Machine-learning estimates, not calculations

estimated r²SCAN+rVV10 run on W (100) (Im3̄m) grown on Nb (110) (Im3̄m) finished: interfacial work of separation = 5.26 J/m^2
estimated r²SCAN+rVV10 run on Y (0001)/KMgF₃ (110) stack (remark: this method failed a lab check: a work of adhesion's change between two substrates) finished: interfacial work of separation = 0.9 J/m^2
estimated r²SCAN+rVV10 run on Sm₂O₂S (0001) (P3̄m1) grown on BAs (111)A (F4̄3m) finished: interfacial work of separation = 2.07 J/m^2
estimated r²SCAN+rVV10 run on Nb₂O₅ (100) (C2/c) grown on LaGaO₃ (110) (Pnma) finished: interfacial work of separation = 1.59 J/m^2
estimated r²SCAN+rVV10 run on P-6m2 WN(0001) on P63mc CdBr2(0001) [4H polytype] (remark: this method failed a lab check: work of separation) finished: interfacial work of separation = 0.41 J/m^2
estimated r²SCAN+rVV10 run on WTe₂ (001) (Pmn2₁) grown on Zr₂Se (010) (Pnnm) finished: interfacial work of separation = 1.41 J/m^2
estimated r²SCAN+rVV10 run on Au (100) (Fm3̄m) grown on MgI₂ (0001) (P3̄m1) (remark: this method failed a lab check: work of separation) finished: interfacial work of separation = 0.36 J/m^2
estimated r²SCAN+rVV10 run on P63/mmc Li3As(10-10) on R-3m KErS2(10-14) finished: interfacial work of separation = 0.59 J/m^2